Machine-learning estimates, not calculations

surrogate hybrid DFT (HSE06) gives a vacancy of C next to interstitial K in 4H-SiC (P63mc) (remark: shallow levels aren't counted) a (1+/0) level relative to the valence band maximum of 1.89 eV.
ML-hybrid DFT (HSE06) gives the beryllium–gallium complex (Be_B–Ga_N) in h-BN (#194) an E_b (positive means attraction) for neutral defects of 3.2 eV.
ML-predicted hybrid DFT (HSE06) gives Ba on Si's site next to Ge on Si's site in β-Si3N4 (P63/m) (remark: shallow levels aren't counted) a (0/1-) level relative to the valence band maximum of 1.91 eV.
ML-predicted hybrid DFT (HSE06) predicts that the boron–tin complex (B_Al–Sn_Al) in α-Al2O3 (#167) has an E_b (positive means attraction) for Fermi level at the conduction band minimum of 0.86 eV.
ML-predicted hybrid DFT (HSE06) gives the vacancy–potassium complex (V_O–K_i) in rhombohedral LaAlO3 (#167) an E_b (positive means attraction) for neutral defects of 0.6 eV.
estimated hybrid DFT (HSE06) predicts that the silicon–zinc complex (Si_In–Zn_In) in CuAu-I ordered InGaAs2 (#115) (ordered alloy) has an E_b (positive means attraction) for (Si_In–Zn_In)^× from Si_In^• + Zn_In′ of 0.25 eV.
ML-predicted hybrid DFT (HSE06) predicts that the carbon–tantalum complex (C_Sn–Ta_Sn) in romarchite (SnO) has an E_b (positive means attraction) for (C_Sn–Ta_Sn)^••• from C_Sn^•• + Ta_Sn^• of 0.01 eV.
surrogate DFT (r2SCAN) predicts that W_i migration in Y2O3 (#206) (bixbyite, q = 0) has a migration barrier of 1.86 eV.
estimated hybrid DFT (HSE06) gives the lithium–manganese complex (Li_i–Mn_i) in Si an E_b (positive means attraction) for Fermi level at the valence band maximum of -0.45 eV.
surrogate hybrid DFT (HSE06) gives Cu_i migration in MoS2 (#194) (bulk 2H, q = +2) a migration barrier of 0.67 eV.
ML-predicted hybrid DFT (HSE06) gives the aluminum–oxygen complex (Al_Zr–O_i) in m-ZrO2 (remark: shallow levels aren't counted) a (1-/3-) level relative to the valence band maximum of 2.73 eV.
ML-hybrid DFT (HSE06) predicts that interstitial Na next to interstitial Na in alpha-quartz SiO2 (P3221) (remark: shallow levels aren't counted) has a (2+/0) level relative to the valence band maximum of 5.13 eV.
ML-estimated DFT (r2SCAN) predicts that diffusion of zinc-site indium via zinc vacancies in ZnO (q = -1) has a migration barrier of 1.16 eV.
ML-predicted hybrid DFT (HSE06) predicts that N on O's site next to interstitial vanadium (V, which isn't a vacancy) in ZrSiO4 (I41/amd) (remark: shallow levels aren't counted) has a (3+/2+) level relative to the valence band maximum of 0.75 eV.
ML-predicted hybrid DFT (HSE06) predicts that oxygen replacing nitrogen paired with interstitial vanadium in AlN (remark: shallow levels aren't counted) has a (4+/3+) level relative to the valence band maximum of 0.92 eV.
surrogate hybrid DFT (HSE06) gives the barium–oxygen complex (Ba_Be–O_i) in wurtzite BeO (remark: shallow levels aren't counted) a (1+/0) level relative to the valence band maximum of 1.68 eV.
ML-hybrid DFT (HSE06) predicts that Ag_i migration in MgO (q = +2) has a migration barrier of 1.19 eV.
ML-predicted DFT (r2SCAN) gives S_i migration in CdTe (q = +2) a migration barrier of 0.65 eV.
ML-predicted hybrid DFT (HSE06) predicts that the silicon–tantalum complex (Si_Ga–Ta_Ga) in GaP has an E_b (positive means attraction) for Fermi level at the valence band maximum of -0.69 eV.
surrogate hybrid DFT (HSE06) gives N migration by the interstitial mechanism in SnO2 (P42/mnm) (rutile, charge -3) a migration barrier of 1.58 eV.
ML-hybrid DFT (HSE06) predicts that Bi on Si's site next to interstitial Fe in zinc-blende SiGe (F-43m) (an ordered alloy) has an E_b (positive means attraction) for Fermi level in the middle of the gap of 0.13 eV.
ML-estimated hybrid DFT (HSE06) gives C on O's site next to interstitial K in alpha-quartz GeO2 (P3121) an E_b (positive means attraction) for (C_O–K_i)^•• from C_O^• + K_i^• of 0.24 eV.
ML-predicted hybrid DFT (HSE06) gives the hafnium–oxygen complex (Hf_Si–O_N) in sinoite (Si2N2O) an E_b (positive means attraction) for Fermi level at the valence band maximum of 0.74 eV.
estimated hybrid DFT (HSE06) gives the niobium–carbon complex (Nb_Ga–C_i) in GaN an E_b (positive means attraction) for (Nb_Ga–C_i)^× from Nb_Ga^× + C_i^× of 1.62 eV.
estimated DFT (r2SCAN) predicts that Br_i migration in Sc2O3 (#206) (bixbyite, q = -1) has a migration barrier of 1.66 eV.
surrogate hybrid DFT (HSE06) gives the aluminum–nickel complex (Al_Ga–Ni_Ga) in β-Ga2O3 an E_b (positive means attraction) for (Al_Ga–Ni_Ga)^• from Al_Ga^× + Ni_Ga^• of -0.04 eV.
ML-hybrid DFT (HSE06) predicts that Cl migration by the vacancy mechanism in AlAs (F-43m) (zinc-blende, on As's site, paired with a vacancy of As, charge +1) has a migration barrier of 2.61 eV.
ML-hybrid DFT (HSE06) predicts that the phosphorus–lithium complex (P_O–Li_i) in monoclinic HfO2 (#14) (remark: shallow levels aren't counted) has a (4+/2+) level relative to the valence band maximum of 2.19 eV.
estimated hybrid DFT (HSE06) gives the indium–potassium complex (In_Ge–K_i) in Ge an E_b (positive means attraction) for neutral defects of 1.18 eV.
ML-predicted hybrid DFT (HSE06) gives Hf on Ga's site next to N on As's site in zinc-blende GaAs (F-43m) an E_b (positive means attraction) for Fermi level at the valence band maximum of 0.26 eV.
ML-predicted hybrid DFT (HSE06) gives B on La's site next to interstitial H in hexagonal La2O3 (P-3m1) (remark: shallow levels aren't counted) a (3+/2+) level relative to the valence band maximum of 0.34 eV.
surrogate hybrid DFT (HSE06) predicts that the niobium–fluorine complex (Nb_Ca–F_i) in fluorite CaF2 (remark: shallow levels aren't counted) has a (1-/2-) level relative to the valence band maximum of 9.04 eV.